Estimated by a model fitted to DFT

The I_O-H_i complex in bixbyite In2O3 was studied in ML-predicted HSE06 (remark: shallow levels aren't counted), where its E_C − ε(+4/+2) equals 2.32 eV.

Substitutional Mg on the Zn sublattice paired with interstitial Mn in InGaZnO4 (P2/m) (an ordered alloy) was studied in ML-predicted HSE06, where its binding energy (positive if they attract) (Mg_Zn(0) + Mn_i(0) → Mg_Zn–Mn_i(0)) equals 0.04 eV.

Within ML-DFT-HSE06, carbon at an interstitial site adjacent to vanadium at an interstitial site in gallium nitride (GaN) is found to have a binding energy of the complex for (C_{i}-vanadium_{i})⁰ formed from C_{i}⁰ + vanadium_{i}⁰ (> 0 is attractive) of 2.23 eV.

Al substituting for Ga directly beside Mn at an interstitial site in β-Ga2O3 was studied in ML-HSE06 (remark: shallow levels aren't counted), where its E(+3/+2) − E_VBM equals 1.37 eV.

Within ML-estimated HSE06, substitutional Al on the Ga site next to a single Cd atom replacing Ga in ZB GaAs is found to have a binding energy at E_F = the valence band's top of 0.01 eV.

Within estimated HSE06, an empty Zr lattice site as a nearest neighbour of Mn substituting for Zr in zircon (ZrSiO4) is found to have a binding energy for Mn_Zr(0) + v_Zr(-1) → Mn_Zr–v_Zr(-1) of 0.79 eV.

Within ML-estimated HSE06, the As_Hf substitutional defect with the Li interstitial as its nearest neighbour in ferroelectric orthorhombic HfO2 (remark: shallow levels aren't counted) is found to have a transition level below conduction band (-2/-4) of 0.38 eV.

A nearest-neighbor pair of an O interstitial and Cu at a Zr site in HfZrO4 (Pc) (an ordered alloy) was studied in ML-estimated HSE06, where its complex binding energy, Cu_Zr(0) + O_i(0) → Cu_Zr–O_i(0) equals 1.49 eV.

The Ga_Zr-V_Zr complex in monoclinic ZrO2 was studied in estimated HSE06, where its binding energy (positive if they attract) (between neutral defects) equals 1.01 eV.

Bismuth migration by the vacancy mechanism in C (Fd-3m) (diamond-cubic, on C's site, paired with a vacancy of C, charge -2) was studied in ML-r2SCAN, where its migration barrier equals 9.5 eV.

Ta at a site normally held by Zn with an interstitial H atom as its nearest neighbour in wurtzite ZnO (P63mc) was studied in ML-predicted HSE06, where its binding energy (positive if they attract) (Ta_Zn(+3) + H_i(+1) → Ta_Zn–H_i(+4)) equals -1.25 eV.

The Sn-on-Al substitution and Hf on the Al sublattice side by side in α-Al2O3 was studied in ML-HSE06, where its binding energy of the pair in charge state +2 equals -0.41 eV.

Aluminum substituting for magnesium next to substitutional hafnium on the magnesium sublattice in rock-salt MgO was studied in ML-HSE06 (remark: shallow levels aren't counted), where its +2/+1 thermodynamic level (from VBM) equals 5.28 eV.

Within estimated HSE06, Mo at a Ga site paired with a Ta_Ga substitution in zinc-blende GaP (remark: shallow levels aren't counted) is found to have a position of the +3/+2 level above the VBM of 0.34 eV.

The S_O-S_O complex in alpha-SnO (P4/nmm) was studied in ML-predicted HSE06, where its binding energy (positive if they attract) (S_O(0) + S_O(0) + h⁺ → S_O–S_O(+1)) equals 0.22 eV.

Arsenic migration by the interstitial mechanism in TiO2 (I41/amd) (anatase, charge -1) was studied in ML-HSE06, where its activation energy for migration equals 1.02 eV.

Within ML-predicted HSE06, Be at a site normally held by Zn immediately neighbouring Sn occupying one Zn site in zinc-blende ZnSe (F-43m) is found to have a binding energy (positive if they attract) (between neutral defects) of 0.25 eV.

Within ML-HSE06, a Nb_Sn substitution next to Re on the Sn site in tetragonal rutile SnO2 (remark: shallow levels aren't counted) is found to have a (+4/+3) level measured from the valence band maximum of 1.44 eV.

Within surrogate HSE06, substitutional Mo on the Al site as a nearest neighbour of La at a site normally held by Al in wurtzite AlN is found to have an association energy for La_Al(0) + Mo_Al(0) → La_Al–Mo_Al(0) of 0.3 eV.

Within estimated HSE06 hybrid DFT, N at the O position paired with vanadium at an interstitial site in A-type La2O3 is found to have a binding energy Eb (neutral pair from neutral constituents, positive = bound) of 2.57 eV.

Ba in place of one Sc atom paired with substitutional N on the O sublattice in bixbyite Sc2O3 was studied in ML-estimated HSE06 (remark: shallow levels aren't counted), where its transition level above valence band (+4/+3) equals 0.41 eV.

A complex of an O vacancy and a Fe atom at an interstitial site in rutile GeO2 was studied in ML-estimated HSE06, where its binding energy (positive if they attract) (v_O(0) + Fe_i(0) → v_O–Fe_i(0)) equals 1.48 eV.

A Be interstitial beside In at a Si site in diamond cubic Si was studied in surrogate HSE06, where its complex binding energy with E_F at the conduction band's bottom equals 0.27 eV.

A complex of one Mn atom in place of a host Al atom and a single Sn atom replacing La at nearest-neighbour separation in rhombohedral LaAlO3 was studied in estimated HSE06, where its binding energy (positive if they attract) (Mn_Al(+1) + Sn_La(+1) → Mn_Al–Sn_La(+2)) equals 0.14 eV.